Values estimated by a neural network

We ran ML-PBEsol on Pd13S3 (Fd-3m) and found that its ρ(300 K) is 78 μΩ·cm.
We ran ML-PBEsol on GdHg2Sn (Fm-3m) and found that its ρ(300 K) is 34 μΩ·cm.
When SrMgIn<sub>3</sub> (I-4m2) is calculated with ML-r²SCAN, the ρ(300 K) is 19 μΩ·cm.
We ran ML-r²SCAN on Ga2Nb3S6 (R32) and found that its ρ(300 K) is 95 μΩ·cm.
We ran ML-r²SCAN on YAgSi (P6<sub>3</sub>/mmc) and found that its ρ(300 K) is 54 μΩ·cm.
We ran ML-PBEsol + SOC on MgCu2Te4Mo2Pd6 (I4/mmm) and found that its ρ(300 K) is 47 μΩ·cm.
When Lu8Ni4Ir3Rh9 (P63/mmc) is calculated with ML-r²SCAN, the ρ(300 K) is 63 μΩ·cm.
When BaPtRh<sub>2</sub> (Cmcm) is calculated with ML-r²SCAN, the ρ(300 K) is 48 μΩ·cm.
We ran ML-r²SCAN on Mn<sub>4</sub>GeSe<sub>3</sub> (I4/mmm) and found that its ρ(300 K) is 55 μΩ·cm.
When Zr5Sb3 (P-43m) is calculated with ML-r²SCAN, the ρ(300 K) is 91 μΩ·cm.
We ran ML-r²SCAN on Tl<sub>7</sub>HgRu<sub>8</sub>O<sub>28</sub> (R-3m) and found that its ρ(300 K) is 69 μΩ·cm.
When Lu<sub>2</sub>Ta<sub>4</sub>Pt<sub>3</sub> (P-3m1) is calculated with ML-PBEsol + SOC, the ρ(300 K) is 68 μΩ·cm.
When Si3BiSb2Te (P21/m) is calculated with ML-r²SCAN, the ρ(300 K) is 51 μΩ·cm.
When Ba<sub>2</sub>MgAl<sub>6</sub>Zn<sub>6</sub>Ga<sub>7</sub>Ir<sub>12</sub> (P-4m2) is calculated with ML-PBEsol + SOC, the ρ(300 K) is 27 μΩ·cm.
When DyFe4As2 (P4_2/mnm) is calculated with ML-r²SCAN, the ρ(300 K) is 56 μΩ·cm.
We ran ML-r²SCAN on ZrNi5P (P4/mmm) and found that its ρ(300 K) is 35 μΩ·cm.
We ran ML-r²SCAN on Zn<sub>2</sub>GeN<sub>2</sub> (Pm) and found that its ρ(300 K) is 28 μΩ·cm.
When zirconium monoarsenide (ZrAs) (Fm-3m) is calculated with ML-PBEsol, the ρ(300 K) is 25 μΩ·cm.
We ran ML-PBEsol on Y<sub>4</sub>Ga<sub>2</sub>O (I4/mmm) and found that its ρ(300 K) is 94 μΩ·cm.
When Sn<sub>2</sub>O<sub>4</sub>Se (P-3m1) is calculated with ML-PBEsol, the ρ(300 K) is 35 μΩ·cm.
We ran ML-r²SCAN on Ti<sub>2</sub>Cr<sub>6</sub>Tc<sub>5</sub>Ge<sub>2</sub>C<sub>3</sub> (R-3m) and found that its ρ(300 K) is 93 μΩ·cm.
We ran ML-PBEsol + SOC on tantalum hemicarbide (Ta<sub>2</sub>C) (Fd-3m) and found that its ρ(300 K) is 29 μΩ·cm.
When Co<sub>3</sub>Pt (Pm-3n) is calculated with ML-PBEsol + SOC, the ρ(300 K) is 6 μΩ·cm.
When Ba<sub>2</sub>Cu<sub>2</sub>Sn (C2/c) is calculated with ML-PBEsol + SOC, the ρ(300 K) is 98 μΩ·cm.
We ran ML-r²SCAN on zirconium carbosulfide (Zr<sub>2</sub>CS) (R-3m) and found that its ρ(300 K) is 18 μΩ·cm.
We ran ML-PBEsol + SOC on RhSmZn<sub>2</sub> (Fm-3m) and found that its ρ(300 K) is 36 μΩ·cm.
When spinel CuCr<sub>2</sub>Se<sub>4</sub> is calculated with ML-PBEsol, the ρ(300 K) is 76 μΩ·cm.
When Fe<sub>5</sub>Pd (P4/mmm) is calculated with ML-PBEsol, the ρ(300 K) is 8 μΩ·cm.
When Hf<sub>2</sub>InSi (P6<sub>3</sub>/mmc) is calculated with ML-r²SCAN, the ρ(300 K) is 18 μΩ·cm.
When Ba<sub>2</sub>Zr<sub>3</sub>CuSn<sub>2</sub>N<sub>6</sub> (P-4) is calculated with ML-r²SCAN, the ρ(300 K) is 53 μΩ·cm.
When Fe17Po3Ge3B3 (Pmmn) is calculated with ML-r²SCAN, the ρ(300 K) is 68 μΩ·cm.
We ran ML-r²SCAN on V3FeRu (C2/m) and found that its ρ(300 K) is 37 μΩ·cm.